Machine-learning estimates, not calculations

* SiC (P63mc), In migration by the vacancy mechanism, 4H, on Si's site, paired with a vacancy of Si, charge -2: ML-estimated r2SCAN migration barrier 3.72 eV
* zinc-blende ZnTe (F4̄3m, No. 216), diffusion of interstitial Fe, q=+2: ML-predicted r2SCAN migration barrier 0.66 eV